Values estimated by a neural network.

[ML-r2SCAN+rVV10] TlAtBr4 in I4/mcm: mean electron mass = 0.6 electron masses
[ML-r2SCAN+rVV10] C13H11N in P21: mean electron mass = 5 electron masses
[ML-r2SCAN+U] LaRuAs2O8 in I-4m2: mean electron mass = 12 electron masses
[ML-HSE06 with spin-orbit coupling where it matters, over all directions] BaCa3Bi2O in I4mm: mean electron mass = 0.21 electron masses
[ML-r²SCAN] Na3POSe3 in Cmc21: mean electron mass = 0.5 electron masses
[ML-r²SCAN] Sm3Si2O6Cl5 in Cc: mean electron mass = 3 electron masses
[ML-r²SCAN] MgTiSiO5 in P1: mean electron mass = 4 electron masses
[ML-r²SCAN] WO2(SeO3) in Cc: mean electron mass = 1.6 electron masses
[ML-r²SCAN] CsSi2BO6 in P212121: mean electron mass = 0.5 electron masses
[ML-r2SCAN+rVV10] In4AgPbBrO7 in P-1: mean electron mass = 0.5 electron masses
[ML-r2SCAN+rVV10] GaAlSb2 in P-4m2: mean electron mass = 0.14 electron masses
[ML-r²SCAN] KLi6Mg6Bi2AuO12 in I4mm: mean electron mass = 0.4 electron masses
[ML-r2SCAN+rVV10] SrMgSbBr in R-3m: mean electron mass = 0.4 electron masses
[ML-r2SCAN+U] MgTa8(SO4)12 in P1: mean electron mass = 9 electron masses
[ML-r²SCAN] SrSnHWO6 in P21/c: mean electron mass = 3 electron masses
[ML-r2SCAN+U] La6CSO14 in P3m1: mean electron mass = 3 electron masses
[ML-r²SCAN] K2Ag2B10O17 in C2/c: mean electron mass = 0.8 electron masses
[ML-r2SCAN+rVV10] C20H40AgGe6O8 in P-1: mean electron mass = 3 electron masses
[ML-r²SCAN] Li3LaMnPS6 in P21/c: mean electron mass = 4 electron masses
[ML-r²SCAN] La4Tb2Se3O6 in P321: mean electron mass = 1.1 electron masses
[ML-r2SCAN+rVV10] C16H15MnClN2O2S in P-1: mean electron mass = 8 electron masses
[ML-r2SCAN+rVV10] MgInGaTe13N6 in C2: mean electron mass = 0.4 electron masses
[ML-r²SCAN] Sr4GeSi in R-3m: mean electron mass = 0.4 electron masses
[ML-r2SCAN+rVV10] C18H24N6O6Se2 in P-1: mean electron mass = 6 electron masses
[ML-r2SCAN+rVV10] LaSi3As5 in P21: mean electron mass = 0.5 electron masses
[ML-r2SCAN+rVV10] Si3As2S3 in Imm2: mean electron mass = 0.4 electron masses
[ML-r2SCAN+rVV10] K3ClF2 in Immm: mean electron mass = 0.5 electron masses
[ML-r2SCAN+rVV10] Nb2SeBr6O in C2/m: mean electron mass = 3 electron masses
[ML-r²SCAN] Fe2NCl3 in P42/m: mean electron mass = 14 electron masses
[ML-r²SCAN] VSbO5 in R3: mean electron mass = 1.9 electron masses
[ML-HSE06 with spin-orbit coupling where it matters, over all directions] Hg2CdZnSe4 in P212121, carriers: both: mean electron mass = 0.07 electron masses
[ML-r²SCAN] Sm3CoAlS7 in P63: mean electron mass = 8 electron masses